Estimated by a model fitted to DFT

Q: What does ML-hybrid DFT (HSE06) give for Fe on In's site next to Ti on In's site in bixbyite In2O3 (Ia-3)?
A: The binding energy for Fe_{In}⁺ + Ti_{In}⁺ -> (Fe_{In}-Ti_{In})²⁺ (energy released on pairing) is -0.18 eV.